Crystal; Space group; Case; Method; Remark; Result
Sr2Al4Te13; P21/c; Al vacancy; ML-HSE06 hybrid DFT; further charges may be stable; ε(0/+) − Ev 0.39 eV
LuWN2; Pnma; -; ML-r²SCAN+rVV10; -; bulk modulus B 273 GPa
monoclinic CuPdBi6; C2/m; -; ML-r²SCAN+rVV10; -; E_form 0.01 eV atom⁻¹
lanthanum oxytelluride (101)/iron diphosphide (010) heterointerface; -; -; ML-r²SCAN+rVV10 with HSE06 band edges; -; hole barrier from La2O2Te into FeP2 1.10 eV